This document contains no calculations or measurements, only machine-learned estimates of what each named method would give. Some random noise has been added.

Using ML-HSE06, we find that the pair binding energy (energy of the isolated neutral defects minus that of the neutral pair) for SiGe, ordered as zinc blende (the real alloy is random) containing the Ru-on-Ge substitution and Sc on the Ge sublattice as nearest neighbours is 1.1 eV.
The ML-HSE06 value of the pairing energy (isolated neutral defects minus neutral pair, positive if bound) for Ba on the Ge sublattice adjacent to the Ga_Ge substitutional defect in SiGe, ordered as zinc blende (the real alloy is random) is 0.79 eV.
Here the neutral-pair binding energy for the nearest-neighbour pair of interstitial Au and a single Cu atom replacing Ge in germanium is given by ML-HSE06 as about 2.0 eV.
The pair binding energy obtained with ML-HSE06 for the nearest-neighbour pair of Co at an interstitial site and vanadium on a host lattice site in silicon (remark: all defects neutral) is 1.25 eV.
What does ML-HSE06 give for the full dissociation energy (cost of separating the cluster into a vacancy and individual dopants, all neutral) of a complex of one vacancy and two Si and two P on adjoining lattice sites in Ge? 2.5 eV.
Evaluating the total binding energy (energy released on assembling the neutral cluster from isolated neutral defects) for the N2AlV complex in silicon with ML-HSE06 gives 6.0 eV.
Density functional theory with ML-HSE06 puts the neutral-pair binding energy for a pair of adjacent defects in germanium comprising substitutional Nb and a single Co interstitial at 0.9 eV.
The predicted binding energy (drop in energy from two distant neutral defects to one neutral pair) for the nearest-neighbour configuration of interstitial W and Ge occupying one Si site in Si, using ML-HSE06, is 0.2 eV.
The ML-HSE06 pair binding energy for F occupying one Si site paired with one Fe atom in an interstitial position at nearest-neighbour distance in SiGe (F-43m) (remark: all defects neutral) is 1.9 eV.
Based on ML-HSE06, the binding energy (cost of moving the two defects far apart, all species neutral) for the nearest-neighbour pair of Sb substituting for Si and Ru at a site normally held by Ge in SiGe, ordered as zinc blende (the real alloy is random) is estimated at 1.2 eV.
Using ML-HSE06, we find that the attachment energy (one extra neutral interstitial joining a neutral cluster, positive if bound) for the complex formed when one F atom in an interstitial position joins a single InV defect in silicon is 2.4 eV.
Method: ML-HSE06; property: pair stabilization energy (energy saved by combining two neutral defects into a neutral complex); structure: the nearest-neighbour pair of a substitutional Ti atom and the Mn interstitial in germanium; value: 2.6 eV.
